Ti<sub>2</sub>Ni<sub>2</sub>GaSb (space group I-42d, no. 122), Sb vacancy by ML-r2SCAN with HSE06 band edges (remark: further charges may be stable) => transition level ε(+/0) measured from the VBM 0.5 eV
KTaSb<sub>2</sub>O<sub>6</sub> (space group Pa-3, no. 205) by ML-r²SCAN => CBM effective mass 1.1 m0
non-crystalline Y<sub>2</sub>O<sub>3</sub>-TiO<sub>2</sub> (molar ratio 77:23) by ML-r²SCAN (remark: a learned potential made the glass) => DC dielectric constant 19
In0.875Ga0.125As0.4375P0.5625/In0.125Al0.875As0.5Sb0.5 on GaSb(001) by ML-HSE06 + SOC (remark: this method failed a lab check) => CBO (In<sub>0.125</sub>Al<sub>0.875</sub>As<sub>0.5</sub>Sb<sub>0.5</sub> relative to In<sub>0.875</sub>Ga<sub>0.125</sub>As<sub>0.4375</sub>P<sub>0.5625</sub>) 0.9 eV
(010) Ba<sub>3</sub>Al<sub>10</sub>SiO<sub>20</sub> surface (space group C2/m, no. 12), from the bulk band edges by ML-r²SCAN => VBM depth below vacuum 6.9 eV
non-crystalline TeO<sub>2</sub>–SiO<sub>2</sub>–WO<sub>3</sub> (44 mol% TeO<sub>2</sub>, 33 mol% SiO<sub>2</sub>, 23 mol% WO<sub>3</sub>) by ML-r²SCAN (remark: a learned potential made the glass) => DC dielectric constant 13
a-Co<sub>41</sub>B<sub>28</sub>W<sub>25</sub>C<sub>6</sub> by ML-r²SCAN (remark: a learned potential made the glass; the modulus is about 15% above a fully relaxed glass's) => Young's modulus 235 GPa
SrCa<sub>14</sub>Mg<sub>3</sub>Te<sub>15</sub>Se<sub>3</sub> (space group P-1, no. 2), Ca vacancy, in the growth limit that most favours this defect by ML-r2SCAN+rVV10 with HSE06 band edges (remark: further charges may be stable) => formation energy with the Fermi level at midgap 0.6 eV
Cs<sub>4</sub>AgAuBr<sub>2</sub> (space group Fmmm, no. 69) by ML-r2SCAN+rVV10 => CBM effective mass 0.6 m0
(110) Fe<sub>2</sub>Ir<sub>3</sub> surface (space group I4/mmm, no. 139) by ML-r²SCAN => H adsorption energy (r2SCAN) -0.7 eV
ScAl3 on AlN(000-1) by ML-r²SCAN => interfacial energy per unit area (γ<sub>int</sub>) 1.7 J/m²
amorphous Ta62Al31Ni7 oxide by ML-r2SCAN+rVV10 (remark: a learned potential made the glass) => Young's modulus 100 GPa
Tm3GaO6 (space group Cmc21) by ML-r2SCAN and HSE06 => high-frequency dielectric constant 3.7
(001)-oriented TbPd5Sn surface (space group P4/mmm, tetragonal) by ML-r²SCAN => E<sub>vac</sub> − E<sub>F</sub> 4.6 eV
Y2Ge2O5S2 (space group I4/mmm) by ML-r2SCAN+rVV10 => bulk modulus B 141 GPa
LuGaRe<sub>2</sub>Pt<sub>2</sub> (space group I4<sub>1</sub>/amd, no. 141) by ML-r²SCAN => plasma frequency ω<sub>p</sub> 3.1 eV
film of face-centered cubic Pt (100) on hexagonal InGaO<sub>3</sub> (0001) by ML-r2SCAN+rVV10 with HSE06 band edges (remark: this method failed a lab check) => electron injection barrier 0.6 eV
(01-18) KAcO<sub>2</sub> surface (space group R-3m, no. 166) by ML-r²SCAN => VBM depth below vacuum 3.3 eV
ordered Hf<sub>0.875</sub>Ti<sub>0.125</sub>O<sub>2</sub> (space group P-42m, no. 111), N substituting for O by ML-HSE (remark: further charges may be stable) => transition level ε(0/-) measured from the VBM 1.7 eV
thallic bromide (TlBr<sub>3</sub>) (space group R-3, no. 148) by ML-r2SCAN+U+rVV10 and HSE06 => static relative permittivity 9
Ir<sub>4</sub>B<sub>3</sub> (space group Fmm2, no. 42) by ML-r²SCAN => predicted band-gap energy 0.0 eV
Ir(111) on Sn-ended Zr2SnC(0001) (211 MAX structure) by ML-r2SCAN+rVV10 (remark: this method failed a lab check) => interfacial cleavage energy 3.6 J/m²
(001) MnGeBi<sub>4</sub> surface (space group P2<sub>1</sub>2<sub>1</sub>2, no. 18) by ML-r2SCAN+rVV10 => E<sub>vac</sub> − E<sub>F</sub> 4.2 eV
LuV<sub>2</sub>P<sub>4</sub> (space group C2/m, no. 12) by ML-r²SCAN => bulk modulus B 110 GPa
Pb<sub>3</sub>Ca electrode on amorphous HfO<sub>2</sub> by ML-r²SCAN (remark: a learned potential made the glass; this method failed a lab check) => effective work function 3.4 eV
(100) BaSm<sub>2</sub>S<sub>4</sub> surface (space group Pnma, no. 62) by ML-r²SCAN (remark: 4f levels left out) => VBM depth below vacuum 4.7 eV
Al4SiC4 (space group P63mc), In on C's site by ML-r2SCAN with HSE06 band edges (remark: further charges may be stable) => transition level ε(0/-) measured from the VBM 1.2 eV
(111) Ca<sub>2</sub>ZnRu surface (space group P4/mmm, no. 123) by ML-r²SCAN => surface energy γ 0.7 J/m²
film of rhombohedral Bi<sub>4</sub>Se<sub>3</sub> (0001) on monoclinic ScTaO<sub>4</sub> (010) by ML-r2SCAN+rVV10 with HSE06 band edges (remark: this method failed a lab check) => electron injection barrier 2.2 eV
Sr<sub>6</sub>Sn<sub>2</sub>PF (space group P-1, no. 2) by ML-r²SCAN (remark: without LO-TO splitting) => highest optical phonon frequency at Γ 294 cm^-1
Sc<sub>3</sub>RuAg (space group Pnma, no. 62) by ML-r²SCAN => ΔE<sub>f</sub> -0.4 eV per atom
non-crystalline Te<sub>74</sub>Sb<sub>26</sub> by ML-HSE (remark: a learned potential made the glass) => predicted band gap (tail states excluded) 1.1 eV